# Estimates from a network trained on simulations for possibly hypothetical materials

When ScGa₂₂CuAl₈O₄₈ [Pm, #6] is calculated with ML-r2SCANh, the ΔEf is -2.43 eV per atom.

When Rb₂Re₂Si₂P₂O₁₇ [P1, #1] is calculated with ML-r2SCAN+rVV10, the ΔEf is -2.34 eV per atom.

When Sb₂PtSeS₅ [P3m1, #156] is calculated with ML-r2SCAN+rVV10, the ΔEf is -0.25 eV per atom.

We ran ML-r2SCAN+rVV10 on C₈H₁₅ClFNO₄ [P-1, #2] and found that its ΔEf is -0.49 eV per atom.

We ran ML-DFT (r2SCAN) on Na₂Sr₆Sb₃H₅ [P1, #1] and found that its ΔEf is -0.84 eV per atom.

When MgZnSeS [Pna2₁, #33] is calculated with ML-DFT (r2SCAN), the ΔEf is -1.23 eV per atom.

We ran ML-r2SCAN+rVV10 on Al₆Zn₂SnBi₈As [R3m, #160] and found that its ΔEf is -0.03 eV per atom.

When Li₆SbI₂Cl [I4/m, #87] is calculated with ML-DFT (r2SCAN), the ΔEf is -1.18 eV per atom.

When Zn₃PBr₃ [Pm, #6] is calculated with ML-r2SCAN+rVV10, the ΔEf is -0.76 eV per atom.

We ran ML-r2SCAN+U on Gd₂VO₅ [Cmc2₁, #36] and found that its ΔEf is -3.37 eV per atom.

When C₂O₃F₆ [P-1, #2] is calculated with ML-r2SCAN+rVV10, the ΔEf is -1.38 eV per atom.

When Ca₃Sc₂N₄ [P2₁2₁2₁, #19] is calculated with ML-r2SCAN+rVV10, the ΔEf is -1.47 eV per atom.

When KTl4MoRuO7 [P21/m] is calculated with ML-DFT (r2SCAN), the ΔEf is -1.36 eV per atom.

We ran ML-hybrid DFT (HSE06) on Ag₄TeO₅ [Cmcm, #63] and found that its ΔEf is -0.40 eV per atom.

We ran ML-DFT (r2SCAN) on MoOsIrB [P-3m1, #164] and found that its ΔEf is -0.16 eV per atom.

We ran ML-DFT (r2SCAN) on Ca₃MgTi [P2₁/m, #11] and found that its ΔEf is 0.09 eV per atom.

When Y₆RhSe₅ [C2/m, #12] is calculated with ML-DFT (r2SCAN), the ΔEf is -1.87 eV per atom.

When LaAlN2 [Fmmm] is calculated with ML-r2SCAN+rVV10, the ΔEf is -1.56 eV per atom.

We ran ML-r2SCAN+U on ScGeGaO₆ [P312, #149] and found that its ΔEf is -2.22 eV per atom.

We ran ML-DFT (r2SCAN) on Ca₃Sn₂Te₄ [R-3m, #166] and found that its ΔEf is -1.27 eV per atom.

When BaPd₇ [Fm-3m, #225] is calculated with ML-DFT (r2SCAN), the ΔEf is -0.12 eV per atom.

We ran ML-DFT (r2SCAN) on Ti₃Pd₂Te [I4/mmm, #139] and found that its ΔEf is -0.53 eV per atom.

When La₂Pt₈Sb [Amm2, #38] is calculated with ML-DFT (r2SCAN), the ΔEf is -0.89 eV per atom.

We ran ML-DFT (r2SCAN) on CdNiCu₂ [R3m, #160] and found that its ΔEf is 0.07 eV per atom.